# Predictions of a model fitted to DFT for real and hypothetical materials (not first-principles results)

Compound; Symmetry; Method; Remark; Estimated direct band gap [eV]
AsPO3; P212121; ML-DFT-r2SCAN; -; 4.9
CaMgGe2O6; R3; ML-DFT-HSE06; -; 5.2
Ba2AsVO7; Cm; ML-DFT-HSE06; -; 5.0
TlMnTeI; Pna21; ML-DFT-r2SCAN; -; 2.0
TaO2F; Cc; ML-DFT-HSE06; -; 4.4
Y2CdNiO6; C2/m; ML-r2SCAN+U; -; 1.6
CaCe2O4; Pnma; ML-r2SCAN+U; -; 0.9
ScInSn3Ge5S15; Pbca; ML-DFT-HSE06; -; 2.2
CaMoON2; P1; ML-DFT-r2SCAN; -; 1.2
Nd2HfPo5; Pnma; ML-DFT-HSE06; 4f levels left out; 0.8
C21H14F2O2; P-1; ML-r2SCAN+rVV10; -; 2.6
O17H14Cu2Br2NP; P-1; ML-DFT-HSE06; -; 4.1